Q: What does ML-r²SCAN with hybrid band edges give for GaN with a La₀.₆Hf₀.₄O₁.₇ overlayer (remark: a learned potential made the glass; this method failed a lab check)?
A: The electron barrier is 1.8 eV.

Task: estimate the ML-r²SCAN with hybrid band edges result for 1L-WSe₂ with a Mg₀.₈Zr₀.₂O₀.₈₇N₀.₂₂ overlayer (remark: a learned potential made the glass; this method failed a lab check).
Answer: electron barrier 2.2 eV

Task: estimate the ML-r²SCAN with hybrid band edges result for 4H-SiC with a Ti₀.₉Ta₀.₁Se₁.₇₆N₀.₂ overlayer (remark: a learned potential made the glass; this method failed a lab check).
Answer: electron barrier 0.1 eV

Q: What does ML-r²SCAN with hybrid band edges give for 1L-MoTe₂ with an In₀.₈Er₀.₂O₁.₅ overlayer (remark: a learned potential made the glass; this method failed a lab check; 4f levels left out)?
A: The electron barrier is -0.6 eV.

Q: What does ML-r²SCAN with hybrid band edges give for 1L-WS₂ with a Ti₀.₈Si₀.₂O₂ overlayer (remark: a learned potential made the glass; this method failed a lab check)?
A: The electron barrier is 0.3 eV.

Q: What does ML-r²SCAN with hybrid band edges give for amorphous Hf0.8Sr0.2O1.31N0.33 on SiGe3 (remark: a learned potential made the glass; this method failed a lab check)?
A: The electron barrier is 2.1 eV.

Task: estimate the ML-r²SCAN with hybrid band edges result for amorphous Dy2Zr2O7 on 4H-SiC (remark: a learned potential made the glass; this method failed a lab check; 4f levels left out).
Answer: electron barrier 0.2 eV

Q: What does ML-r²SCAN with hybrid band edges give for Si with a Hf₀.₉Dy₀.₁O₁.₉₅ overlayer (remark: a learned potential made the glass; this method failed a lab check; 4f levels left out)?
A: The electron barrier is 1.6 eV.

Task: estimate the ML-r²SCAN with hybrid band edges result for amorphous Hf0.6Ga0.4O1.8 on monolayer MoTe2 (remark: a learned potential made the glass; this method failed a lab check).
Answer: electron barrier 1.2 eV

Q: What does ML-r²SCAN with hybrid band edges give for amorphous Ta2O5 on GaP (remark: a learned potential made the glass; this method failed a lab check)?
A: The electron barrier is 0.6 eV.

Q: What does ML-r²SCAN with hybrid band edges give for SiGe with a Ti₀.₆Nb₀.₄O₂.₂ overlayer (remark: a learned potential made the glass; this method failed a lab check)?
A: The electron barrier is 0.5 eV.

Task: estimate the ML-r²SCAN with hybrid band edges result for GaN with a Ti₀.₇Zr₀.₃O₂ overlayer (remark: a learned potential made the glass; this method failed a lab check).
Answer: electron barrier 0.7 eV

Q: What does ML-r²SCAN with hybrid band edges give for GaN with an In₀.₈La₀.₂O₁.₅ overlayer (remark: a learned potential made the glass; this method failed a lab check)?
A: The electron barrier is -1.1 eV.

Q: What does ML-r²SCAN with hybrid band edges give for 4H-SiC with a B₀.₈Ti₀.₂O₁.₁₆N₀.₂₉ overlayer (remark: a learned potential made the glass; this method failed a lab check)?
A: The electron barrier is 1.3 eV.

Q: What does ML-r²SCAN with hybrid band edges give for 1L-MoS₂ with a Ta₀.₆Ti₀.₄O₂.₃ overlayer (remark: a learned potential made the glass; this method failed a lab check)?
A: The electron barrier is 0.8 eV.

Task: estimate the ML-r²SCAN with hybrid band edges result for GaN with a ScHoO₃ overlayer (remark: a learned potential made the glass; this method failed a lab check; 4f levels left out).
Answer: electron barrier 1.5 eV

Q: What does ML-r²SCAN with hybrid band edges give for 1L-WS₂ with an Al₀.₉Sn₀.₁O₁.₅₅ overlayer (remark: a learned potential made the glass; this method failed a lab check)?
A: The electron barrier is 0.9 eV.

Task: estimate the ML-r²SCAN with hybrid band edges result for GaN with a La₀.₆Ga₀.₄O₁.₅ overlayer (remark: a learned potential made the glass; this method failed a lab check).
Answer: electron barrier 1.4 eV

Task: estimate the ML-r²SCAN with hybrid band edges result for amorphous Ta0.7Ge0.3O2.35 on GaN (remark: a learned potential made the glass; this method failed a lab check).
Answer: electron barrier 1.5 eV

Task: estimate the ML-r²SCAN with hybrid band edges result for 4H-SiC with an YScO₃ overlayer (remark: a learned potential made the glass; this method failed a lab check).
Answer: electron barrier 0.3 eV

Q: What does ML-r²SCAN with hybrid band edges give for InGaAs₂ with a Sb₀.₉Hf₀.₁O₂.₄₅ overlayer (remark: a learned potential made the glass; this method failed a lab check)?
A: The electron barrier is 0.3 eV.

Q: What does ML-r²SCAN with hybrid band edges give for Ga₂AsP with a Lu₀.₅Sr₀.₅O₀.₉₁N₀.₂₃ overlayer (remark: a learned potential made the glass; this method failed a lab check)?
A: The electron barrier is 0.8 eV.

Q: What does ML-r²SCAN with hybrid band edges give for Ge with a Nb₀.₉Hf₀.₁O₂.₄₅ overlayer (remark: a learned potential made the glass; this method failed a lab check)?
A: The electron barrier is 1.1 eV.

Q: What does ML-r²SCAN with hybrid band edges give for amorphous Hf0.8Tb0.2O1.9 on 4H-SiC (remark: a learned potential made the glass; this method failed a lab check; 4f levels left out)?
A: The electron barrier is 0.7 eV.

Q: What does ML-r²SCAN with hybrid band edges give for GaAs with a Mg₀.₆Ge₀.₄O₁.₄ overlayer (remark: a learned potential made the glass; this method failed a lab check)?
A: The electron barrier is 1.2 eV.

Task: estimate the ML-r²SCAN with hybrid band edges result for SiGe₃ with a HfMgO₃ overlayer (remark: a learned potential made the glass; this method failed a lab check).
Answer: electron barrier 2.5 eV

Task: estimate the ML-r²SCAN with hybrid band edges result for GaN with a N₂O₃ overlayer (remark: a learned potential made the glass; this method failed a lab check).
Answer: electron barrier 2.7 eV

Q: What does ML-r²SCAN with hybrid band edges give for 1L-WS₂ with a Ti₀.₆Zr₀.₄O₂ overlayer (remark: a learned potential made the glass; this method failed a lab check)?
A: The electron barrier is 0.4 eV.

Task: estimate the ML-r²SCAN with hybrid band edges result for amorphous Ca0.7Ga0.3O0.99N0.11 on GaN (remark: a learned potential made the glass; this method failed a lab check).
Answer: electron barrier 0.8 eV

Task: estimate the ML-r²SCAN with hybrid band edges result for 1L-WS₂ with a BeZrO₃ overlayer (remark: a learned potential made the glass; this method failed a lab check).
Answer: electron barrier 2.0 eV

Q: What does ML-r²SCAN with hybrid band edges give for 4H-SiC with a Ti₀.₇Ta₀.₃O₁.₅₆N₀.₃₉ overlayer (remark: a learned potential made the glass; this method failed a lab check)?
A: The electron barrier is -0.6 eV.

Task: estimate the ML-r²SCAN with hybrid band edges result for InP with a Si₀.₈P₀.₂O₂.₁ overlayer (remark: a learned potential made the glass; this method failed a lab check).
Answer: electron barrier 4.5 eV